# Surrogate-model predictions for known or invented materials

formula & space group & method & ωp [eV] \\
\hline
Ta7Ti40NiSb16 & P-4m2 & ML-r2SCAN & 1.82 \\